{"formula": "Zr4InAsSr2", "sg": "No. 187", "xc": "ML-r²SCAN", "elastic constant (C33) [GPa]": 91}
{"formula": "CaCdSb(OH)S3", "sg": "No. 166", "xc": "ML-HSE06+D3", "predicted band gap with spin-orbit coupling [eV]": 2.4}
{"formula": "germanium monotelluride (GeTe)", "sg": "No. 129", "xc": "ML-r2SCAN+rVV10 shifted to the HSE06 gap", "refractive index at 589 nm (across c)": 4.2}
{"formula": "Sr10Cr5Br3O15F2", "sg": "No. 4", "xc": "ML-r2SCAN+U", "hole mass (along c) [m_e]": 25}
{"formula": "Pt3Ge2(001) (Pnma)/In4Sn3O12(001) (P-1) interface", "xc": "ML-r2SCAN+rVV10 with HSE06 band edges", "remark": "this method failed a lab check", "hole barrier [eV]": 3.0}
{"formula": "Zn2CuP2", "sg": "I4/mmm", "xc": "ML-r²SCAN", "net moment [μB/atom]": 0.00}
{"formula": "strontium calcium selenide (SrCa2Se3)", "sg": "No. 71", "xc": "ML-r2SCAN+rVV10 shifted to the HSE06 gap", "onset of direct absorption at 1 per μm [eV]": 3.7}
{"formula": "C17H13NOS2", "sg": "No. 2", "xc": "ML-HSE", "reflectance below the gap": 0.08}
{"formula": "ThAlFeGa2 intermetallic", "sg": "No. 119", "xc": "ML-r²SCAN", "magnetisation [T]": 0.00}
{"formula": "Cu3Au(111) coating on Mo-terminated MoC(0001)", "xc": "ML-r2SCAN+rVV10", "spacing [Å]": 2.3}
{"formula": "RhSCl", "sg": "No. 186", "xc": "ML-r2SCAN + SOC", "conduction spin splitting [meV]": 20}
{"formula": "cubic aluminum antimonide", "case": "neutral Sb monovacancy (VSb), Sb-rich limit", "xc": "ML-r²SCAN", "change of net moment [μB]": 1.0}
{"formula": "Ba5Ag3Sb7Te8S12", "sg": "No. 44", "xc": "ML-r2SCAN+rVV10", "distance to the next valence band [eV]": 0.07}
{"formula": "Hf2MgZn3Ga3 intermetallic", "sg": "No. 99", "xc": "ML-r²SCAN", "daylight through a 10 nm film [%]": 16}
{"formula": "Hf6Cu2AgMoAu2(1 0 1) surface", "sg": "No. 4", "xc": "ML-r²SCAN", "tensile surface stress averaged over directions [N/m]": 1.5}
{"formula": "scandium carbodiimide (Sc2(CN2)3)", "sg": "No. 167", "case": "N monovacancy (VN)", "xc": "ML-HSE", "remark": "further charges may be stable", "transition level below conduction band (0/-1) [eV]": 0.7}
{"formula": "CaMgCu10 intermetallic", "sg": "No. 47", "xc": "ML-r²SCAN", "resistivity times mean free path along best axis [×10⁻¹⁶ Ω m²]": 8}
{"formula": "Ba3LaYS6", "sg": "R-3c", "xc": "ML-r2SCAN+rVV10", "hole density of states mass [m_e]": 4}
{"formula": "rubidium francium thallium iodide (RbFr2Tl3I6)", "sg": "No. 12", "xc": "ML-r2SCAN+rVV10 shifted to the HSE06 gap", "efficiency of an ideal solar cell 0.5 μm thick by direct absorption [%]": 0}
{"formula": "La3YIn16Pt2 intermetallic", "sg": "No. 8", "xc": "ML-r²SCAN", "highest plasma frequency [eV]": 4.2}
{"formula": "barium cobaltite (BaCoO3)", "sg": "No. 74", "xc": "ML-r2SCAN+U shifted to the HSE06 gap", "efficiency of an ideal solar cell 0.5 μm thick by direct absorption [%]": 13}
{"formula": "calcium aluminum molybdenum oxide (Ca3Al2MoO9)", "sg": "No. 164", "xc": "ML-r²SCAN", "mean longitudinal polar phonon [meV]": 77}
{"formula": "MgCu4TiO(PO4)4", "sg": "P4212", "xc": "ML-r²SCAN", "vibrational free energy (600 K) [meV/atom]": -10}
{"formula": "Fr2IrOBr5", "sg": "No. 14", "xc": "ML-r2SCAN+rVV10", "vibrational free energy (200 K) [meV/atom]": -17}
{"formula": "indium zirconium copper telluride (In3Zr3CuTe2)", "sg": "No. 160", "xc": "ML-r²SCAN", "universal anisotropy index": 0.6}
{"formula": "Ti4Nb5In2", "sg": "C2/m", "xc": "ML-r²SCAN", "mean interband ε2 from 800 to 2500 nm": 54}
{"formula": "TlMgAl4V6O16", "sg": "C2221", "xc": "ML-r²SCAN", "lead of parallel spins over the best other order [meV per magnetic atom]": -73}
{"formula": "La5RhAu4", "sg": "I4/m", "xc": "ML-r2SCAN+rVV10", "wavelength (dip in reflectance) [nm]": 495}
{"formula": "La2CuGa3Ge4", "sg": "P-4m2", "xc": "ML-r²SCAN", "remark": "probably metallic, and in good metals electrons carry most of the heat", "minimum lattice thermal conductivity [W/(m K)]": 0.59}
{"formula": "potassium barium nickel fluoride (KBa2Ni5F15)", "sg": "No. 7", "xc": "ML-r2SCAN+U shifted to the HSE06 gap", "predicted onset above band gap [eV]": 0.13}
{"formula": "YOsPO", "sg": "No. 129", "xc": "ML-r²SCAN", "interband ε2 (5 eV)": 6.1}
{"formula": "Ag12AuZn3 intermetallic", "sg": "No. 123", "xc": "ML-r²SCAN", "elastic constant (C44) [GPa]": 46}